| Crystal | Symmetry | System | Theory | Migration energy ΔE_m [eV] |
|---|---|---|---|---|
| SrZnO2 | P-4m2, #115 | migration of the strontium interstitial, ion charge: 2, path: the easiest | ML-HSE06 on a learned potential's paths | 0.48 |
| Te2PbO4 | Pnma, #62 | migration of the tellurium vacancy, ion charge: 2, path: the easiest | ML-r²SCAN+U on a learned potential's paths | 1.05 |